Values estimated by a neural network for known or invented materials

- (211)-oriented HfPbO4 surface in No. 88: ML-r2SCAN+rVV10 VBM depth below vacuum 6.95 eV
- Rb2Ga2As2O7 in P-3m1, (0001) surface: ML-r2SCAN VBM depth below vacuum 4.63 eV